ML estimates for real and hypothetical materials (not first-principles results).

Compound & Symmetry & System & Theory & Remark & Result \\
\hline
amorphous Si69Hf31 oxide & - & - & ML-r2SCAN+rVV10 & a learned potential made the glass & elastic modulus 74 GPa \\
Rh(001) on TiSi(210) (FeB structure) & - & - & ML-r2SCAN+rVV10 & this method failed a lab check & ideal work of separation 5.07 J m-2 \\
monoclinic SrAlPd$_3$O$_6$ & No. 6 & - & ML-r²SCAN & - & estimated bandgap 0.00 eV \\
amorphous Zn81Mg15Ge4 oxide & - & - & ML-r2SCAN+rVV10 & a learned potential made the glass & gravimetric density 5.09 g cm⁻³ \\
monoclinic V$_3$Ni$_6$Ga & No. 11 & - & ML-r²SCAN & - & estimated bandgap 0.00 eV \\
hexagonal BN(0001)/cubic CuI(110) interface & - & - & ML-r2SCAN+rVV10 & this method failed a lab check & ideal work of separation 0.22 J m-2 \\
Co(0001) on NaF(110) (rock salt structure) & - & - & ML-r2SCAN+rVV10 with HSE06 band edges & - & electron Schottky barrier 3.36 eV \\
tetragonal Na$_3$BiCl$_6$(001) surface & No. 84 & from the bulk band edges & ML-r2SCAN+rVV10 & - & ionization potential 7.00 eV \\
Rh & Fm-3m & dilute Au solute & ML-r²SCAN & - & solution energy referenced to the solute's elemental chemical potential 0.79 eV \\
film of Re(0001) on LaPO$_4$(001) (monazite type) & - & - & ML-r2SCAN+rVV10 with HSE06 band edges & - & electron Schottky barrier 3.13 eV \\
Ti & Im-3m & dilute Cu solute & ML-r²SCAN & - & solution energy referenced to the solute's elemental chemical potential 0.17 eV \\
tetragonal Y$_5$Co$_4$Pt & No. 123 & - & ML-r²SCAN & - & plasma frequency 3.29 eV \\